Estimates for ideal, clean interfaces

surrogate r²SCAN+rVV10 gives P6/mmm LaGa2(10-12) on I4/mcm Ta2B(211) an interfacial work of separation of 2.9 J m-2.
surrogate r²SCAN+rVV10 predicts that the L12 NbRh3(110)/cubic Ge(110) interface (remark: this method failed a lab check: work of separation) has an interfacial work of separation of 4.62 J m-2.
surrogate r²SCAN+rVV10 predicts that the orthorhombic Y3Ge4(001)/hexagonal PtSn(10-11) interface has an interfacial work of separation of 2.66 J m-2.
surrogate r²SCAN+rVV10 gives P63/mmc Hf2S(0001) on Pm-3m Cu3Au(111) an interfacial work of separation of 3.78 J m-2.
surrogate r²SCAN+rVV10 gives the tetragonal BaNb7O9(001)/L21 Co2FeAl(111) interface an interfacial work of separation of 2.09 J m-2.
surrogate r²SCAN+rVV10 predicts that the trigonal Te(10-10)/delafossite CuCrO2(1-102) interface has an interfacial work of separation of 0.59 J m-2.
surrogate r²SCAN+rVV10 predicts that Y(0001) on top of Li2SiO3(100) (remark: this method failed a lab check: a work of adhesion's change between two substrates) has an interfacial work of separation of 0.73 J m-2.
surrogate r²SCAN+rVV10 gives the monoclinic SrBi2O4(100)/tetragonal SrHCl(001) interface an interfacial work of separation of 0.18 J m-2.
surrogate r²SCAN+rVV10 gives the cubic NbO(100)/tetragonal Sr4As2O(001) interface (remark: this method failed a lab check: work of separation) an interfacial work of separation of 1.62 J m-2.
surrogate r²SCAN+rVV10 gives the tetragonal TiAl3(112)/tetragonal TiH2(101) interface an interfacial work of separation of 2.33 J m-2.
surrogate r²SCAN+rVV10 predicts that the C15 PrMg2(111)/fcc Ag(100) interface has an interfacial work of separation of 1.95 J m-2.
surrogate r²SCAN+rVV10 gives the orthorhombic Hf3AlN(010)/tetragonal CdZnTe2(100) [zincblende (110)] interface (remark: this method failed a lab check: work of separation) an interfacial work of separation of 2.13 J m-2.
surrogate r²SCAN+rVV10 predicts that P63/mmc CuS(0001) on P63/mmc Hf(0001) has an interfacial work of separation of 3.75 J m-2.
surrogate r²SCAN+rVV10 gives the β′-TaRu(101)/orthorhombic Ru5Si3(010) interface an interfacial work of separation of 4.71 J m-2.
surrogate r²SCAN+rVV10 gives the orthorhombic Cs2S3(110)/PbFCl-type NdOCl(001) interface an interfacial work of separation of 0.19 J m-2.
surrogate r²SCAN+rVV10 gives the tetragonal Fe2B(101)/orthorhombic Ru2Si(001) interface an interfacial work of separation of 4.27 J m-2.
surrogate r²SCAN+rVV10 predicts that the cubic TiRu(100)/orthorhombic BaSiN2(010) interface (remark: this method failed a lab check: work of separation) has an interfacial work of separation of 1.18 J m-2.
surrogate r²SCAN+rVV10 predicts that the fcc Ag(100)/orthorhombic Sb2Se3(101) interface (remark: this method failed a lab check: work of separation) has an interfacial work of separation of 0.8 J m-2.
surrogate r²SCAN+rVV10 predicts that the CsCl-type SmRh(100)/cubic ScSe(100) interface has an interfacial work of separation of 2.2 J m-2.
surrogate r²SCAN+rVV10 gives Os(0001) on top of ε-TaN-structured TaN(11−20) (remark: this method has passed no lab check, and failed one on pairs that react) an interfacial work of separation of 2.83 J m-2.
surrogate r²SCAN+rVV10 predicts that the tetragonal CoGa3(001)/kagome CoSn(0001) interface has an interfacial work of separation of 3.17 J m-2.
surrogate r²SCAN+rVV10 predicts that P-4m2 Si3Ge(112) [diamond structure (110)] on Fd-3m MgSc2S4(110) has an interfacial work of separation of 1.1 J m-2.
surrogate r²SCAN+rVV10 gives the tetragonal CoPt(001)/hexagonal MnSb(10-11) interface an interfacial work of separation of 3.53 J m-2.
surrogate r²SCAN+rVV10 gives the hexagonal Ti2InN(0001)/tetragonal Ta2Ni(211) interface an interfacial work of separation of 5.08 J m-2.